Throughout this document, values are a machine-learned model's estimates of what the named functional would produce, not calculations or measurements. Some random noise has been added.

For the complex binding energy (positive if bound) for neutral defects of Ca on Ge's site next to interstitial C in rutile GeO2 (P42/mnm), estimated HSE06 yields 3.2 eV.
What does estimated r2SCAN give for the relaxed work of adhesion of an interface holding 13.4 chromium atoms per square nanometre between Cu (111) and Nb-terminated NbB$_2$ (0001) (remark: not checked against measurements)? about 3.5 J/m².
The estimated r²SCAN+rVV10 number for the relaxed separation work (lower of the values for leaving the impurity on the film or on the substrate) of the interface between Sr (111) and C-terminated WC (0001) containing hydrogen at an areal density of 2.6 nm^-2 (remark: this method has passed no lab check, and failed one on pairs that react) is 3.0 J/m².
We consider Al at the Zr position complexed with a Fe interstitial defect in baddeleyite (ZrO₂), for which the estimated HSE06 E_bind (positive if bound) for neutral pair from neutral constituents is 5.2 eV.
The estimated r2SCAN number for the interface segregation energy (lowest-energy interface site minus semiconductor bulk site) of the RhSn$_2$/Si (111) heterointerface hosting the carbon-on-Si substitution (remark: an idealized interface) is about -1.0 eV.
The entry for one scandium atom in an interstitial position placed at the BaGe$_6$-on-Si (110) interface (remark: an idealized interface) records the estimated r2SCAN segregation energy as about -2.1 eV.
Evaluating the relaxed work of separation (impurity left on the energetically preferred surface) for Ti (0001) on HfC (001) with 3.7e14 sulfur atoms per square centimetre between them (remark: this method has passed no lab check, and failed one on pairs that react) with estimated r²SCAN+rVV10 gives 2.6 J/m².
As for interstitial zinc trapped by a vacancy whose nearest neighbours include one Zn in Ge, the neutral-interstitial binding energy with estimated HSE06 comes out at 4.01 eV.
For a system consisting of Cu on Si's site next to interstitial W in Si2N2O (Cmc21), the estimated HSE06 pair binding energy for neutral defects (> 0 is attractive) is 6.5 eV.
The entry for the Au_{Ga}–Nbᵢ complex in GaAs records the estimated HSE06 binding energy of the complex (isolated defects minus complex) for neutral defects as 2.4 eV.
In the estimated r2SCAN description of Tl (0001) deposited over a sheet density of 4.0e14 boron atoms per cm² on Li$_2$SiO$_3$ (100) (remark: not checked against measurements), the relaxed separation work (lower of the values for leaving the impurity on the film or on the substrate) is 0.46 J/m².
Checked the estimated r2SCAN work of adhesion (energy per area to part the interface into relaxed surfaces, leaving the impurity where the energy is lower) for an overlayer of Au (111) on VSi$_2$ (0001) with 3.8 chromium atoms per square nanometre at the buried interface (remark: not checked against measurements) and got 2.1 J/m².
Modelling an interstitial manganese atom at the junction of Pb and SiGe (110) (remark: an idealized interface) with estimated r2SCAN, one finds that the interface segregation energy (referenced to the dopant inside the semiconductor, negative if the best interface site attracts it) is about -1.1 eV.
The estimated r2SCAN number for the bulk-to-interface segregation energy of the Ga_Si substitutional defect at the junction of Rh$_2$Ge and Si (001) (remark: an idealized interface) is about -1.1 eV.
The estimated r2SCAN value of the interfacial segregation energy for a single iron interstitial at the boundary between Ge (110) and a film of Hf$_5$Si$_3$ (remark: an idealized interface) is -2.84 eV.
In estimated r2SCAN, the dopant segregation energy associated with tellurium on a host lattice site in the interfacial region of LaIr$_5$/Si (111) (remark: an idealized interface) is -1.61 eV.
The estimated HSE06 functional places the binding energy for neutral pair from neutral constituents (positive if bound) for the Zn–N complex (Zn_{Si}–N_{Si}) in Si at 2.2 eV.
